Estimated by a model fitted to DFT

At the ML-r2SCAN+rVV10 level, Cu(110) (Fm-3m) on MgF2(110) (P42/mnm) (remark: this method failed a lab check: work of separation) shows an ideal work of separation of 0.63 J m⁻².

According to ML-r2SCAN+rVV10, Ti3B4(001) (Immm) on PtGe(001) (Pnma) has an ideal work of separation of 3.53 J m⁻².

According to ML-r2SCAN+rVV10, MgSiAs2(001) (I-42d) on PbClF(001) (P4/nmm) has an ideal work of separation of 0.49 J m⁻².

According to ML-r2SCAN+rVV10, Na(110) (Im-3m) on SrMg2N2(10-11) (P-3m1) (remark: this method failed a lab check: work of separation) has an ideal work of separation of 0.44 J m⁻².

At the ML-r2SCAN+rVV10 level, GdTaO4(001) (P2/c) on TlCl(100) (Pm-3m) shows an ideal work of separation of 0.35 J m⁻².

According to ML-r2SCAN+rVV10, Be(0001)/orthorhombic perovskite-type CaSnO3(001) (remark: this method failed a lab check: a work of adhesion's change between two substrates) has an ideal work of separation of 2.65 J m⁻².

According to ML-r2SCAN+rVV10, Ir(110) (Fm-3m) on YGe(010) (Cmcm) has an ideal work of separation of 4.53 J m⁻².

According to ML-r2SCAN+rVV10, Fm-3m VN(100) on Pnma PtGe(011) has an ideal work of separation of 1.38 J m⁻².